Rough figures, taken from calculations and perturbed at random.

As for a pair made of a hafnium-on-aluminum substitution and a nitrogen-on-oxygen substitution in rhombohedral LaAlO3 (remark: Hf_Al–N_O(+5) is lower with its parts further apart; Hf_Al–N_O(+5) may not be converged), the binding energy Eb (positive if bound) for Hf_{Al}^{•} + N_{O}^{••••} ⇌ (Hf_{Al}–N_{O})^{•••••} with approximate DFT (r2SCAN) comes out at -1.0 eV.
With exchange and correlation described by approximate DFT (r2SCAN), the binding energy Eb (positive if bound) for C_{O}^{••••} + Ga_{Hf}′ ⇌ (C_{O}–Ga_{Hf})^{•••} for a pair made of a carbon-on-oxygen substitution and a gallium-on-hafnium substitution in ordered Hf0.5Zr0.5O2 (Pc, ordered alloy) (remark: the host may rearrange around C_O(+4)) is 3.22 eV.
We report the approximate hybrid DFT (HSE06) binding energy Eb (positive if bound) for As_{Si}^{•} + S_{O}^{×} ⇌ (As_{Si}–S_{O})^{•} for As on Si's site next to S on O's site in alpha-quartz SiO2 (P3221) as about 1.2 eV.
Based on approximate hybrid DFT (HSE06), the binding energy Eb (positive if bound) for La_{Al}^{••} + Zr_{Al}^{•} ⇌ (La_{Al}–Zr_{Al})^{•••} for La on Al's site next to Zr on Al's site in α-Al2O3 (R-3c) is estimated at -0.1 eV.
Q: What is the approximate DFT (r2SCAN) binding energy Eb (positive if bound) for Al_{Hf}^{×} + Sr_{Hf}^{×} ⇌ (Al_{Hf}–Sr_{Hf})^{×} for a pair made of an aluminum-on-hafnium substitution and a strontium-on-hafnium substitution in monoclinic HfO2 (remark: the host may rearrange around Al_Hf–Sr_Hf(0); the host may rearrange around Sr_Hf(0))? A: about 2.0 eV.
Applied to Ge on Si's site next to a vacancy of Si in 4H-SiC (P63mc) (remark: Ge_Si–v_Si(0) can rearrange into a lower defect; Ge_Si–v_Si can rearrange into a lower defect; v_Si can rearrange into a lower defect), approximate hybrid DFT (HSE06) gives the binding energy Eb (positive if bound) for Ge_{Si}^{×} + V_{Si}^{×} ⇌ (Ge_{Si}–V_{Si})^{×} as 0.21 eV.
Approximate PBE0 | a pair made of a nitrogen-on-boron antisite and a hydrogen interstitial defect in h-BN (P63/mmc) (remark: the host may rearrange around N_B–H_i(-1)) | binding energy Eb (positive if bound) for N_{B}^{×} + H_{i}′ ⇌ (N_{B}–H_{i})′ | 0.95 eV
When a pair made of gold on a lattice site and germanium on a lattice site in diamond cubic Si is treated with approximate hybrid DFT (HSE06), the binding energy Eb (positive if bound) for EF at the CBM is about -0.14 eV.
The binding energy Eb (positive if bound) for EF at the VBM that approximate hybrid DFT (HSE06) assigns to a pair made of a magnesium-on-gallium substitution and a hydrogen interstitial defect in zinc-blende GaP is about 1.10 eV.
Next is a pair made of a carbon-on-oxygen substitution and a tungsten-on-hafnium substitution in monoclinic HfO2 (P21/c) (remark: the host may rearrange around C_O–W_Hf(+8); C_O–W_Hf(+8) may not be converged; C_O–W_Hf can rearrange into a lower defect; the host may rearrange around C_O(+6); C_O(+6) may not be converged), where approximate DFT (r2SCAN) puts the binding energy Eb (positive if bound) for C_{O}^{••••••} + W_{Hf}^{••} ⇌ (C_{O}–W_{Hf})^{••••••••} at -2.04 eV.
With the approximate hybrid DFT (HSE06) functional, the binding energy Eb (positive if bound) for EF at the CBM for a pair made of a scandium-site vacancy and a hydrogen interstitial defect in cubic Sc2O3 works out to -0.53 eV.
For a system consisting of a pair made of a silicon-on-scandium substitution and an oxygen-site vacancy in cubic Sc2O3, the approximate hybrid DFT (HSE06) binding energy Eb (positive if bound) for Fermi level at the host's own trapped hole's level is about 0.32 eV.
For the binding energy Eb (positive if bound) for Ca_{Hf}^{×} + Mg_{Hf}^{×} ⇌ (Ca_{Hf}–Mg_{Hf})^{×} of a pair made of a calcium-on-hafnium substitution and a magnesium-on-hafnium substitution in monoclinic HfO2 (remark: the host may rearrange around Ca_Hf–Mg_Hf(0); the host may rearrange around Ca_Hf(0)), approximate PBE0 yields about 0.7 eV.
